Within ML-r²SCAN+rVV10, a film of Zn<sub>2</sub>SiO<sub>4</sub>(11-20) on tetragonal GeO<sub>2</sub>(100) is found to have a shortest distance across the interface of 1.8 Å.
Within ML-r²SCAN+rVV10, Fr<sub>4</sub>AgCl<sub>5</sub> [I4] is found to have an atomic volume of 39 Å³ per atom.